Surrogate-model predictions

* IrO₂(110) [P4₂/mnm]/LaSb(100) [Fm3̄m] interface: estimated r2SCAN+rVV10 separation work 2.73 J/m^2
* Pd(001)/TaSi₂(101̄1): estimated r2SCAN+rVV10 (remark: this method has passed no lab check, and failed one on pairs that react) ideal work of separation (W_sep) 4.44 J/m^2
* C2/c SrAl4O7(110) on Pnma MoO3(100): estimated r2SCAN+rVV10 separation work 0.72 J/m^2
* P-3m1 Mg3Sb2(10-11) on Fm-3m NaBr(110): estimated r2SCAN+rVV10 separation work 0.37 J/m^2
* Al(001)/ZrN(110): estimated r2SCAN+rVV10 (remark: this method has passed no lab check, and failed one on pairs that react) ideal work of separation (W_sep) 2.98 J/m^2
* RuAl₂(001) [Fddd]/InSb(111)A [F4̄3m] interface: estimated r2SCAN+rVV10 separation work 1.61 J/m^2
* FeAl₆(001) [Cmcm]/LuS(100) [Fm3̄m] interface: estimated r2SCAN+rVV10 separation work 1.57 J/m^2
* R-3m RbHoO2(0001) on P63mc CdS(10-10): estimated r2SCAN+rVV10 separation work 0.33 J/m^2
* Pnma NaMgF3(001) on P-4m2 CdZnTe2(100) [zincblende (110)]: estimated r2SCAN+rVV10 separation work 0.29 J/m^2
* HgPo(100) [Fm3̄m]/ZnGa₂Te₄(100) [I4̄] interface: estimated r2SCAN+rVV10 (remark: this method failed a lab check: work of separation) separation work 0.32 J/m^2
* W(111) [Pm3̄n]/Pt₆Si₅(001) [P2₁/m] interface: estimated r2SCAN+rVV10 separation work 5.22 J/m^2
* NbP(103) [I4₁md]/SnTe(100) [Fm3̄m] interface: estimated r2SCAN+rVV10 (remark: this method failed a lab check: work of separation) separation work 0.88 J/m^2
* I4/mmm Mn3Ga(001) on Pm-3m MgAg(100): estimated r2SCAN+rVV10 separation work 2.37 J/m^2
* MgAl₂O₄(110) [Fd3̄m]/PbS(110) [Fm3̄m] interface: estimated r2SCAN+rVV10 separation work 0.91 J/m^2
* Al(111) [Fm3̄m]/Ac₂O₃(0001) [P3̄m1] interface: estimated r2SCAN+rVV10 (remark: this method failed a lab check: work of separation) separation work 1.14 J/m^2
* PaIr₃(100) [Pm3̄m]/Mo₂B(101) [I4/mcm] interface: estimated r2SCAN+rVV10 separation work 5.29 J/m^2
* HfGe₂(010) [Cmcm]/BaAl₂O₄(0001) [P6₃22] interface: estimated r2SCAN+rVV10 (remark: this method failed a lab check: work of separation) separation work 1.53 J/m^2
* NiAl(110)/VB(111): estimated r2SCAN+rVV10 (remark: this method has passed no lab check, and failed one on pairs that react) ideal work of separation (W_sep) 3.92 J/m^2
* P4/mmm TaRu(101) on Im-3m Na(100): estimated r2SCAN+rVV10 separation work 1.41 J/m^2
* Au(111) on NbO(110) (niobium monoxide structure): estimated r2SCAN+rVV10 (remark: this method has passed no lab check, and failed one on pairs that react) ideal work of separation (W_sep) 2.5 J/m^2
* VIr₃(111) [Pm3̄m]/GaN(101̄0) [P6₃mc] interface: estimated r2SCAN+rVV10 (remark: this method failed a lab check: work of separation) separation work 2.67 J/m^2
* P4/mmm TiAl(110) on F-43m BeTe(100): estimated r2SCAN+rVV10 (remark: this method failed a lab check: work of separation) separation work 1.93 J/m^2
* TiPtGe(110) [F4̄3m]/SnF₃(100) [Fm3̄m] interface: estimated r2SCAN+rVV10 separation work 1.23 J/m^2
* CuAu(001) [P4/mmm]/RbErS₂(101̄4) [R3̄m] interface: estimated r2SCAN+rVV10 (remark: this method failed a lab check: work of separation) separation work 1.26 J/m^2
* W(110) [Im3̄m]/Nb₃B₂(110) [P4/mbm] interface: estimated r2SCAN+rVV10 separation work 7.04 J/m^2
* RuB₂(001) [Pmmn]/TiB₂(101̄1) [P6/mmm] interface: estimated r2SCAN+rVV10 separation work 3.6 J/m^2
* Bi₂Ir₂O₇(100) [Fd3̄m]/ZrB₁₂(100) [Fm3̄m] interface: estimated r2SCAN+rVV10 separation work 2.68 J/m^2
* Ti₅Te₄(110) [I4/m]/AgInSe₂(101) [I4̄2d] interface: estimated r2SCAN+rVV10 (remark: this method failed a lab check: work of separation) separation work 0.64 J/m^2
* Na₃OCl(110) [Pm3̄m]/Cu₂CdSnTe₄(101) [I4̄2m] interface: estimated r2SCAN+rVV10 separation work 0.79 J/m^2
* Fm-3m Th(100) on Pm-3m YMg(100): estimated r2SCAN+rVV10 separation work 1.78 J/m^2
* Cu₃Al(001) [Pmmn]/NiSi(001) [Pnma] interface: estimated r2SCAN+rVV10 separation work 2.87 J/m^2
* NiSb(101̄1) [P6₃/mmc]/MgSiAs₂(001) [I4̄2d] interface: estimated r2SCAN+rVV10 (remark: this method failed a lab check: work of separation) separation work 1.82 J/m^2